Properties predicted by machine learning for materials that may not exist (not first-principles results)

ML-r2SCAN with HSE06 band edges run on GaAlO3 (R32), substitutional Si impurity at the Ga site, optimal growth conditions for forming the defect (remark: further charges may be stable) finished: defect formation energy E^f for a mid-gap Fermi level = 0.2 eV
ML-r2SCAN run on Ir (Fm-3m), dilute Hf impurity finished: impurity solution energy relative to its pure element = -2.5 eV
ML-r2SCAN+rVV10 with HSE06 band edges run on F-43m CdS(110) on P-3m1 PtS2(0001) finished: valence band offset (CdS relative to PtS2) = -0.6 eV
ML-r2SCAN run on CRh4O8 (C2/m) finished: formation energy from the elements = -0.9 eV atom⁻¹
ML-r2SCAN run on VIr on a SiGe(100) substrate finished: interfacial energy per unit area (γ_int) = 0.6 J/m²
ML-r2SCAN+rVV10 run on Nb46Te28Se26 glass (at.%) (remark: a learned potential made the glass) finished: mass density (ρ) = 6.3 g/cm^3
ML-r2SCANh run on Ca2PO3N (Pnma) finished: formation energy from the elements = -2.6 eV atom⁻¹
ML-r2SCAN+rVV10 with HSE06 band edges run on monolayer PtTe2 on AuIn2(111) (remark: this method failed a lab check) finished: electron Schottky barrier = 0.7 eV
ML-r2SCAN, quasi-harmonic to first order run on Sc5NbC4 (C2/m) finished: r2SCAN-calculated average linear thermal expansivity at T = 300 K = 7 ppm/°C
ML-r2SCAN+rVV10 run on Li2Bi4Se7 (P2_1/m), neutral vacancy on the Se sublattice, in the selenium-rich limit finished: defect formation enthalpy ΔH_f = 1.6 eV
ML-HSE06 run on amorphous Si52Al45La3 oxide (remark: a learned potential made the glass) finished: predicted gap with tail states = 5.7 eV
ML-r2SCAN run on Cs8Np12CrPb3O48 (P2_1/c) finished: electron band mass = 11 m_e
ML-r2SCAN+rVV10 with HSE06 band edges run on Pt2B(0001)/triclinic HfZrO4(001) [baddeleyite (001)] (remark: this method failed a lab check) finished: electron Schottky barrier = 1.8 eV
ML-HSE06 with spin–orbit coupling run on In0.9375Al0.0625As0.875Sb0.125/In0.25Al0.75As0.75Sb0.25 on InP(001) (remark: this method failed a lab check) finished: valence band offset (In0.9375Al0.0625As0.875Sb0.125 relative to In0.25Al0.75As0.75Sb0.25) = 0.3 eV
ML-r2SCAN+rVV10 run on NaSnAs (P6_3mc) finished: formation energy from the elements = -0.4 eV atom⁻¹
ML-r2SCAN with HSE06 band edges run on BaMg5As4 (P-3m1), Cs on Ba's site, in the growth that favours it most (remark: further charges may be stable) finished: defect formation energy E^f for a mid-gap Fermi level = 0.3 eV